| Formula | Space group | Theory | ε′(633 nm) |
|---|---|---|---|
| TiCoPtAl | F$\bar{4}$3m | ML-DFT (r2SCAN) | 18.8 |
| Re$_2$Zn$_9$Al | P$\bar{1}$ | ML-DFT (r2SCAN) | 9.9 |